Compound, Symmetry, Theory, Elastic constant (C33) [GPa]
PdMoZr6, I4/mmm, ML-DFT-r2SCAN, 156